| formula | space group | theory | R at λ = 633 nm [%] |
|---|---|---|---|
| TiTaNi | Fddd | ML-r2SCAN | 62.2 |
| AuBa4Se2S | P2/m | ML-r²SCAN+rVV10 | 9.2 |